Predictions of a model fitted to DFT for materials that may not exist:

Y3BiO6 in R-3, at 300 K by ML-r2SCAN meta-GGA => lattice thermal conductivity (c) 2.94 W/(m K)
Au8NbAl in P4/mmm by ML-r2SCAN meta-GGA => net magnetic moment 0.000 μB per atom
ordered KSe0.25S0.75 in P4/mmm, at 300 K by ML-r²SCAN+rVV10 => frequency below which heat is carried (50%) 42.5 cm-1
Cs3VO2S2 in Imm2 by ML-HSE06 hybrid DFT => predicted least direct gap 3.56 eV
BaSrGa4Se8 in Cmcm by ML-r²SCAN+rVV10 shifted to the HSE06 gap => direct absorption at 589 nm 0.0 per μm
NbFeRhRu in Pmmm by ML-r2SCAN meta-GGA => daylight through a 10 nm film 9.9 %
Rh(001) on NaTaO3(120) (orthorhombic perovskite structure) by ML-r²SCAN+rVV10 (remark: this method failed a lab check) => work of adhesion (at most twice the metal's surface energy) 1.27 J/m²
Al2As4O13 in C2221, at 300 K by ML-r2SCAN meta-GGA => frequency below which heat is carried (90%) 180 cm-1